Surrogate-model predictions

Q: What does ML-HSE06 give for a complex of Fe replacing an Al atom and substitutional Ta on the Al sublattice in θ-Al2O3 (remark: shallow levels aren't counted)?
A: The transition level below conduction band (+1/0) is 2.06 eV.